Rough figures, taken from calculations and perturbed at random

[approximate HSE06] hexagonal La2O3, F on O's site next to interstitial O (remark: the host may rearrange around F_O–O_i(+2)): association energy for F_O(+1) + O_i(+1) → F_O–O_i(+2) = 0.2 eV
[approximate HSE06] anatase TiO2 (space group I41/amd), Y_Ti-Y_Ti pair: binding energy of the complex formed via Y_Ti(0) + Y_Ti(0) → Y_Ti–Y_Ti(0) = 0.42 eV
[approximate HSE06] baddeleyite-type HfO2, H at an interstitial site as a nearest neighbour of an extra H atom between lattice sites: binding energy (attraction positive) for H_i(-1) + H_i(+1) → H_i–H_i(0) = 0.94 eV
[approximate HSE06] zircon-type HfSiO4, O monovacancy with B on the Si sublattice as its nearest neighbour: binding energy (positive if they attract) (between neutral defects) = 3.39 eV